README: all listed values are machine-learned estimates of what the stated method would give and should not be cited as calculations or measurements. Some random noise has been added.

The work of separation for the palladium(111)-on-ζ-Fe2N-type dimolybdenum carbide (101) interface carrying 14.2 magnesium atoms per square nanometre (remark: this method has passed no lab check, and failed one on pairs that react), according to ML-estimated r2SCAN+rVV10, is 3.38 J m-2.
ML-estimated r2SCAN puts the interfacial work of separation (both surfaces relaxed, impurity retained by the one that binds it more strongly) for rutile-type ruthenium dioxide (110) coated with nickel(111), with manganese at an areal density of 11.5 nm^-2 at the boundary (remark: not checked against measurements) at 3.73 J m-2.
When the platinum(001)/scheelite-type strontium molybdate (112) junction incorporating an amount of oxygen equivalent to 1.00 ML (remark: not checked against measurements) is treated with ML-estimated r2SCAN, the relaxed work of separation is 0.0 J m-2.
Applied to the titanium(0001)/FeB-type titanium monoboride (210) stack with a sheet density of 5.1e14 nitrogen atoms per cm² between the layers (remark: this method has passed no lab check, and failed one on pairs that react), ML-estimated r2SCAN+rVV10 gives the relaxed work of separation as 4.0 J m-2.
In this work, the work of separation for the interface between cobalt(0001) and CrB-type vanadium monoboride (111) containing 1.0e15 nitrogen atoms per square centimetre (remark: this method has passed no lab check, and failed one on pairs that react) at the ML-estimated r2SCAN+rVV10 level is 2.78 J m-2.
Applied to platinum(001) bonded to thortveitite-type yttrium disilicate (110) with titanium at 8.8 atoms per nm² in between (remark: this method failed a lab check: a work of adhesion's change between two substrates), ML-estimated r2SCAN+rVV10 gives the relaxed work of separation as 1.7 J m-2.
At the ML-estimated r2SCAN+rVV10 level, the relaxed adhesion energy (work per area to split the interface, minimized over which surface keeps the impurity) for tin(100) on rock salt-type zirconium nitride (110) with an amount of fluorine equivalent to 0.90 ML trapped beneath the film (remark: this method has passed no lab check, and failed one on pairs that react) is 0.45 J m-2.
Within the ML-estimated r2SCAN approximation, the relaxed film-substrate work of separation for an interface holding 7.5 atoms/nm² of hydrogen between iridium(111) and M′-fergusonite-type yttrium tantalate (010) (remark: not checked against measurements) takes the value 0.1 J m-2.
The ML-estimated r2SCAN+rVV10 functional places the relaxed separation work (lower of the values for leaving the impurity on the film or on the substrate) for ruthenium(0001) on titanium dioxide (110) (rutile type) with 7.8 carbon atoms per square nanometre where the two meet (remark: this method failed a lab check: a work of adhesion's change between two substrates) at 1.4 J m-2.
If ML-estimated r2SCAN+rVV10 is used for a layer of gold(111) on a substrate of Mo-terminated CuAl2-type dimolybdenum boride (001) with an amount of oxygen equivalent to 0.94 ML sandwiched between them (remark: this method has passed no lab check, and failed one on pairs that react), the resulting relaxed film-substrate work of separation is 0.5 J m-2.
